# Properties predicted by machine learning for materials that may not exist (not first-principles results)

Sn2Zr4Hf2P (space group #160) | ML-r²SCAN | unscreened Drude plasma frequency ħω_p: 2.29 eV
SrLaMnCo (space group Amm2) | ML-r²SCAN | unscreened Drude plasma frequency ħω_p: 1.98 eV